Surrogate-model predictions

## monoclinic hafnium oxide [P2_1/c, #14], interstitial vanadium diffusion, q=+3
ML-r2SCAN meta-GGA results
migration barrier: 2.56 eV